These notes report only estimates from a machine-learned model of what the named methods would give, not calculations or measurements. Some random noise has been added.

The predicted binding energy (neutral pair relative to its separate neutral parts, positive if bound) for an adsorbed Ta atom immediately neighbouring Sb substituting for S in monolayer MoS2, using estimated HSE06, is -0.2 eV.
For an interstitial Au atom directly beside one P atom in place of a host N atom in β-Si3N4, the estimated HSE06 neutral-pair binding energy is 1.4 eV.
Estimated HSE06 predicts the defect-pair binding energy for substitutional Sn on the Ca site and a single La atom replacing Ca on neighbouring sites in CaF2 (Fm-3m) (remark: all defects neutral) to be 1.3 eV.
We report the estimated HSE06 pair binding energy (neutral charge states, negative if unbound) for the first-neighbour pair formed by one Sb atom in place of a host O atom and the F-on-O substitution in Al2O3 (R-3c) as about 4.10 eV.
With exchange and correlation described by estimated HSE06, the pairwise binding energy for monoclinic HfO2 with the O_i defect sitting right next to an extra Sc atom between lattice sites (remark: all defects neutral) is 5.2 eV.
The estimated HSE06 value of the pair dissociation energy (energy needed to split the neutral pair into isolated neutral defects) for one O atom in an interstitial position as a nearest neighbour of the Zr_i defect in zircon, ZrSiO4 is 5.5 eV.
When a defect pair in monolayer MoSe2 with Br at a site normally held by Se next to the Al adatom is treated with estimated HSE06, the neutral-state binding energy is about 3.0 eV.
Turning to one Pd atom in place of a host Ga atom as a nearest neighbour of an extra Mn atom between lattice sites in zinc-blende GaP, the estimated HSE06 binding energy (drop in energy from two distant neutral defects to one neutral pair) amounts to 1.7 eV.
Using estimated HSE06, we find that the neutral binding energy (referenced to the two isolated neutral defects, positive if pairing is favoured) for Na substituting for Zr adjacent to the B_Hf substitutional defect in HfZrO4 is 0.0 eV.
Note on As at a site normally held by O adjacent to a single B interstitial in ZnO (P63mc): binding energy (cost of moving the two defects far apart, all species neutral) with estimated HSE06 is 2.2 eV.
